Estimated by a model fitted to DFT

{"formula": "m-HfO2", "case": "complex of the Cu interstitial and a single Te atom replacing O at nearest-neighbour separation", "xc": "ML-estimated HSE06", "binding energy in the neutral charge state [eV]": 0.78}
{"formula": "m-ZrO2", "case": "Ga on O's site next to Y on Zr's site", "xc": "surrogate HSE06", "binding energy (positive if they attract) (Ga_O(0) + Y_Zr(-1) → Ga_O–Y_Zr(-1)) [eV]": 0.25}
{"formula": "corundum (Al2O3)", "case": "interstitial O atom and a single Cu interstitial on neighbouring sites", "xc": "estimated HSE06", "binding energy of the -3 complex [eV]": 0.17}
{"formula": "4H-SiC", "case": "nearest-neighbor pair of a nickel interstitial and a beryllium atom occupying a silicon site", "xc": "ML-HSE06", "binding energy of the complex formed via Be_Si(-1) + Ni_i(+1) → Be_Si–Ni_i(0) [eV]": 2.46}